Machine-learning estimates, not calculations

Formula	Functional	Work of separation [J/m²]
Fm-3m Ag(111) on Pm-3m TiIr3(110)	estimated r2SCAN+rVV10	2.9